formula; space group; theory; estimated bandgap energy [eV]
ordered IrI₀.₅Cl₂.₅; R3̄c; ML-HSE06 hybrid DFT; 2.70